A fitted model's guesses for known or invented materials (not first-principles results).

Formula; Space group; Case; Method; Ionization energy [eV]
(010) orthorhombic MgTa2S4 surface; Imm2; from the bulk band edges; ML-r2SCAN; 4.03